Estimates from a network trained on simulations for possibly hypothetical materials.

| formula | theory | remark | energy of formation per atom [eV/atom] |
|---|---|---|---|
| Si₀.₅₁Sr₀.₃₅Al₀.₁₄O₁.₅₈ glass | ML-DFT (r2SCAN) | a learned potential made the glass | -3.13 |
| As₉Ge₈Sb₁₄Se₆₉ glass | ML-r2SCAN+D3 | a learned potential made the glass | -0.10 |
| AlTeTiOxNy glass (Al:Te:Ti = 53:41:6, O:N = 83:17) | ML-DFT (r2SCAN) | a learned potential made the glass | -2.13 |
| Ta₀.₃₈Si₀.₃₆La₀.₂₆O₂.₀₆ glass | ML-DFT (r2SCAN) | a learned potential made the glass | -3.16 |
| amorphous As90Sc10 oxide | ML-DFT (r2SCAN) | a learned potential made the glass | -1.95 |
| amorphous As47Ge6Si5S42 | ML-r2SCAN+D3 | a learned potential made the glass | -0.11 |
| SiYOxNy glass (Si:Y = 94:6, O:N = 88:12) | ML-DFT (r2SCAN) | a learned potential made the glass | -2.68 |
| Si₀.₃₅Al₀.₂₇La₀.₂Ta₀.₁₈O₁.₈₅₅ glass | ML-DFT (r2SCAN) | a learned potential made the glass | -3.16 |